Estimates, from a fitted model

# ML-estimated highest zone-centre phonon frequency [cm⁻¹]; ML-estimated room-temperature thermal conductivity [W/(m K)]; ML-estimated formation enthalpy per atom [eV/atom]; ML-estimated volume modulus [GPa]
rhombohedral K₄ZnSb₂ (space group #166): 281, 1.2, -0.51, 14.4
GdCuZn₀.₁Ga₀.₉: 215, 13, -0.50, 78
BaFe₂Sb₂: 231, 2.0, -0.44, 56
K2B2Pt: 1269, 10, -0.19, 38.5
TmAgTe₆As₄S₁₈: 404, 0.8, -0.23, 21.2
Tl2CoSe2: 230, 1.2, -0.34, 30.0
Rb₂Pr₂Ti₃O₁₀: 839, 1.6, -3.27, 107
Li3SbSe3 (space group P213): 342, 1.0, -0.99, 24.7
In₀.₃₇Ga₀.₆₃N: 698, 34, -0.46, 165
magnesium peroxide (MgO₂): 889, 14, -2.08, 151
LiCuAs3O9: 1016, 3.8, -1.48, 56
Ni₀.₀₅Cd₀.₉₅F₂: 360, 3.1, -2.41, 102
Gd₁.₉₄Sb₀.₀₆Te₃: 164, 0.9, -1.55, 53
SnPtSe: 219, 4.3, -0.64, 136
NaFe(TeO₄)₂: 833, 3.8, -1.40, 95
CoClO: 723, 6.2, -1.01, 38.0